Estimates for ideal, clean interfaces

Formula; Theory; Remark; Result
Cd(0001) [P6_3/mmc] with an YSi2(11-20) [P6/mmm] overlayer; estimated r2SCAN+rVV10; -; work per unit area to separate the interface into two free surfaces 1 J m⁻²
In(001) [I4/mmm] with a NbB(001) [Cmcm] overlayer; estimated r2SCAN+rVV10; -; work per unit area to separate the interface into two free surfaces 2.4 J m⁻²
CdZnTe2(100) [P-4m2] [zincblende (110)] with an InAs(110) [F-43m] overlayer; estimated r2SCAN+rVV10; -; work per unit area to separate the interface into two free surfaces 1 J m⁻²
P6/mmm VB2(10-12) on P63/mmc C(0001); estimated r2SCAN+rVV10; -; work per unit area to separate the interface into two free surfaces 1.1 J m⁻²
IrGe4(10-11) [P3_121] with a Zr(10-10) [P6_3/mmc] overlayer; estimated r2SCAN+rVV10; -; work per unit area to separate the interface into two free surfaces 3.5 J m⁻²
TlSe(211) [I4/mcm] with a CdSnAs2(100) [I-42d] overlayer; estimated r2SCAN+rVV10; -; work per unit area to separate the interface into two free surfaces 0.6 J m⁻²
NiB(110) [Cmcm] with a Mo2N(100) [I4_1/amd] overlayer; estimated r2SCAN+rVV10; -; work per unit area to separate the interface into two free surfaces 3.4 J m⁻²
TiAl(101) [P4/mmm] with a TiSi2(021) [Cmcm] overlayer; estimated r2SCAN+rVV10; -; work per unit area to separate the interface into two free surfaces 3.1 J m⁻²
C2/m Pt3Si(11-1) on P-3m1 SnS2(0001); estimated r2SCAN+rVV10; this method failed a lab check: work of separation; work per unit area to separate the interface into two free surfaces 0.9 J m⁻²
Ir(110) [Fm-3m] with a V2AlC(0001) [P6_3/mmc] overlayer; estimated r2SCAN+rVV10; -; work per unit area to separate the interface into two free surfaces 6.2 J m⁻²
Zr(10-10) [P6_3/mmc] with a VB(010) [Cmcm] overlayer; estimated r2SCAN+rVV10; -; work per unit area to separate the interface into two free surfaces 4.7 J m⁻²
Ga2AsP(100) [P-4m2] [zincblende (110)] with an YSi(010) [Cmcm] overlayer; estimated r2SCAN+rVV10; this method failed a lab check: work of separation; work per unit area to separate the interface into two free surfaces 1.6 J m⁻²
P-6m2 TaN(11-20) on Pm-3m MgAg(100); estimated r2SCAN+rVV10; -; work per unit area to separate the interface into two free surfaces 2.5 J m⁻²
Au(111) on Li3PO4(110) (lithiophosphate structure); estimated r2SCAN+rVV10; this method failed a lab check: a work of adhesion's change between two substrates; reversible work per unit area to separate the interface into two free surfaces 0.5 J m⁻²
RuAl(110)/TiSi(001) interface; estimated r2SCAN+rVV10; this method has passed no lab check, and failed one on pairs that react; reversible work per unit area to separate the interface into two free surfaces 3.8 J m⁻²
R-3m Sb(0001) on Pm-3m FeNi3(111); estimated r2SCAN+rVV10; -; work per unit area to separate the interface into two free surfaces 1.8 J m⁻²
Pm-3m KZnF3(110) on Pnma Ca2SiO4(100); estimated r2SCAN+rVV10; -; work per unit area to separate the interface into two free surfaces 0.6 J m⁻²
SnTe(110) [Fm-3m] with a Ti3B4(001) [Immm] overlayer; estimated r2SCAN+rVV10; this method failed a lab check: work of separation; work per unit area to separate the interface into two free surfaces 1.8 J m⁻²
BaPd(010) [Cmcm] with a Ti2InN(0001) [P6_3/mmc] overlayer; estimated r2SCAN+rVV10; -; work per unit area to separate the interface into two free surfaces 1.5 J m⁻²
TiAl(101)/TiAl-terminated Ti3AlC(111) interface; estimated r2SCAN+rVV10; this method has passed no lab check, and failed one on pairs that react; reversible work per unit area to separate the interface into two free surfaces 4 J m⁻²
Mg2Ge(110) [Fm-3m] with a Ti2AlC(0001) [P6_3/mmc] overlayer; estimated r2SCAN+rVV10; this method failed a lab check: work of separation; work per unit area to separate the interface into two free surfaces 2.7 J m⁻²
I4/mmm HfH2(101) on R-3m NaErS2(10-11); estimated r2SCAN+rVV10; this method failed a lab check: work of separation; work per unit area to separate the interface into two free surfaces 1 J m⁻²
Ta3N5(001) [Cmcm] with a PtCoO2(0001) [R-3m] overlayer; estimated r2SCAN+rVV10; this method failed a lab check: work of separation; work per unit area to separate the interface into two free surfaces 3.5 J m⁻²
CdF2(111) [Fm-3m] with a ScNi2(111) [Fd-3m] overlayer; estimated r2SCAN+rVV10; this method failed a lab check: work of separation; work per unit area to separate the interface into two free surfaces 3 J m⁻²
CuSbS2(100) [Pnma] with an InGaN2(010) [Pmc2_1] [wurtzite (10-10)] overlayer; estimated r2SCAN+rVV10; -; work per unit area to separate the interface into two free surfaces 1.1 J m⁻²
K2PdCl6(100) [Fm-3m] with a NbIr(101) [P4/mmm] overlayer; estimated r2SCAN+rVV10; this method failed a lab check: work of separation; work per unit area to separate the interface into two free surfaces 1.3 J m⁻²
SrZn2P2(0001) [P-3m1] with a Mo3Si(100) [Pm-3n] overlayer; estimated r2SCAN+rVV10; this method failed a lab check: work of separation; work per unit area to separate the interface into two free surfaces 2.7 J m⁻²
ZrS(001) [P4/nmm] with a VIr3(100) [Pm-3m] overlayer; estimated r2SCAN+rVV10; -; work per unit area to separate the interface into two free surfaces 2.7 J m⁻²
BaMg2Sb2(0001) [P-3m1] with a CdAs2(100) [I4_122] overlayer; estimated r2SCAN+rVV10; -; work per unit area to separate the interface into two free surfaces 0.8 J m⁻²
HoHg(100) [Pm-3m] with a Co2B(211) [I4/mcm] overlayer; estimated r2SCAN+rVV10; -; work per unit area to separate the interface into two free surfaces 3.7 J m⁻²
Pbam Ti9Se2(010) on Pnma Ca2SiO4(100); estimated r2SCAN+rVV10; this method failed a lab check: work of separation; work per unit area to separate the interface into two free surfaces 1.2 J m⁻²
Na(110)/corundum-structured In2O3(0001) interface; estimated r2SCAN+rVV10; this method failed a lab check: a work of adhesion's change between two substrates; reversible work per unit area to separate the interface into two free surfaces 1.7 J m⁻²